Values estimated by a neural network for possibly hypothetical materials (not first-principles results).

compound	symmetry	method	volume [Å³ per atom]
C8H16N6O2	C2/c	ML-r2SCAN+rVV10	8.11
tetragonal LaTi₄Zn₆Rh₄	I-4	ML-DFT-r2SCAN	16.2